Output of a DFT surrogate for known or invented materials.

compound  symmetry  theory  remark  result
NaMn2GaNi6Pt2N3  R3m  ML-r2SCAN+rVV10  -  E_form -0.28 eV per atom
In2TiO5  C2/c  ML-HSE06 hybrid DFT  -  εs 40.5
P63/mmc Re(10-11) on I4mm Pb2ZrTiO6(100) [perovskite (110)]  -  ML-r2SCAN+rVV10 with HSE06 band edges  this method failed a lab check  electron barrier height 0.87 eV
Rb7Na14Np7TiGeO39  P-1  ML-r2SCAN meta-GGA  -  effective mass of holes 11.5 m₀
CaB2Te4  Cccm  ML-HSE06 hybrid DFT  -  estimated bandgap 0.97 eV
TiY gate electrode on Al2O3  -  ML-r2SCAN meta-GGA  a learned potential made the glass; this method failed a lab check  effective gate work function φm,eff 3.38 eV
Be impurity in Ir at T = 850 K  -  ML-r2SCAN meta-GGA  -  Gibbs free energy of grain boundary segregation -0.65 eV
amorphous SiO2/HfO2 with a mixed-oxide dipole layer (50% B, 50% Lu)  -  ML-r2SCAN meta-GGA  a learned potential made the glass; this method failed a lab check; the HfO2 is largely crystalline  threshold voltage shift -0.186 V